Task: estimate the ML-r2SCAN+U result for a Ge1 O3 Si1(110) slab in #15.
Answer: offset of occupied surface levels above the VB edge 0.44 eV

Q: What does ML-DFT (r2SCAN) give for a B6 Ba1 O18 Sr6 Zr1(3-2-12) slab in #148?
A: The offset of occupied surface levels above the VB edge is 1.1 eV.